Surrogate-model predictions

At the ML-HSE06 level, the Al-on-B substitution as a nearest neighbour of one Sr atom in place of a host B atom in hexagonal BN shows a binding energy (positive if they attract) (Al_B(0) + Sr_B(-1) → Al_B–Sr_B(-1)) of 0.5 eV.
According to ML-estimated HSE06, Ti on Hf's site next to interstitial Ni in monoclinic HfO2 has a binding energy (positive if they attract) (Ti_Hf(0) + Ni_i(+2) → Ti_Hf–Ni_i(+2)) of 0.44 eV.